Estimated by a model fitted to DFT

gallium phosphide, Cu(Ga)-Mg(Ga) pair by ML-predicted hybrid DFT (HSE06) => E_b for (Cu(Ga)-Mg(Ga))⁻² formed from Cu(Ga)⁻¹ + Mg(Ga)⁻¹ (energy cost of separating the pair) -0.17 eV
monoclinic hafnium oxide (P2₁/c), Al(Hf)-Cuᵢ pair by ML-predicted hybrid DFT (HSE06) => E_b for neutral pair from neutral constituents (energy cost of separating the pair) 5.22 eV
diamond-cubic Ge (Fd-3m), In on Ge's site next to interstitial Cr by estimated hybrid DFT (HSE06) => E_b for neutral pair from neutral constituents (energy cost of separating the pair) 1.24 eV
tetragonal tin monoxide, C(O)-Ti(Sn) pair by estimated hybrid DFT (HSE06) => E_b for neutral pair from neutral constituents (energy cost of separating the pair) 0.07 eV
aluminum nitride, germanium incorporated on the aluminum sublattice paired with a vanadium interstitial defect by ML-estimated hybrid DFT (HSE06) => E_b for neutral pair from neutral constituents (energy cost of separating the pair) 1.8 eV
baddeleyite (zirconia), Mo(Zr)-Beᵢ pair by ML-estimated hybrid DFT (HSE06) => E_b for (Mo(Zr)-Beᵢ)⁺⁴ formed from Mo(Zr)⁺² + Beᵢ⁺² (energy cost of separating the pair) -0.53 eV
hexagonal boron nitride, Hf(B)-O(N) pair by ML-estimated hybrid DFT (HSE06) => E_b for (Hf(B)-O(N))⁰ formed from Hf(B)⁻¹ + O(N)⁺¹ (energy cost of separating the pair) 3.24 eV
gallium nitride, Coᵢ-Niᵢ pair by ML-predicted hybrid DFT (HSE06) => E_b for (Coᵢ-Niᵢ)⁺³ formed from Coᵢ⁺² + Niᵢ⁺¹ (energy cost of separating the pair) -0.67 eV
IGZO (P2/m), Ga(Zn)-V(Ga) pair, ordered mixed crystal by surrogate hybrid DFT (HSE06) => E_b for (Ga(Zn)-V(Ga))⁺¹ formed from Ga(Zn)⁺¹ + V(Ga)⁰ (energy cost of separating the pair) 0.3 eV
beta-silicon nitride, La(Si)-Sr(Si) pair by estimated hybrid DFT (HSE06) => E_b for (La(Si)-Sr(Si))⁻² formed from La(Si)⁻¹ + Sr(Si)⁻¹ (energy cost of separating the pair) 0.35 eV
rhombohedral LaAlO3 (R-3c), interstitial Fe next to interstitial H by ML-predicted hybrid DFT (HSE06) => E_b for (Feᵢ-Hᵢ)⁺³ formed from Feᵢ⁺² + Hᵢ⁺¹ (energy cost of separating the pair) 0.02 eV
θ-alumina (C2/m), Ag(Al)-Beᵢ pair by ML-predicted hybrid DFT (HSE06) => E_b for (Ag(Al)-Beᵢ)⁰ formed from Ag(Al)⁻² + Beᵢ⁺² (energy cost of separating the pair) 3.06 eV